Values estimated by a neural network for known or invented materials (not first-principles results):

When Ca4AlGaRh2O10 (P1) is calculated with ML-HSE06, the estimated band gap is 3.09 eV.
When intermetallic V3Fe2Au2(001) (I4/mmm) is calculated with ML-r²SCAN+rVV10, the surface energy is 1.32 J/m².
We ran ML-r²SCAN on the (11-20) surface of GeSi7C8 (R3m) and found that its ionization energy is 5.54 eV.
When Cr incorporated on the Cd sublattice (Cr_Cd) in ordered CdTe0.75S0.25 (Pmm2) is calculated with ML-DD-RSH-CAM (remark: further charges may be stable), the transition level above valence band (0/-1) is 1.33 eV.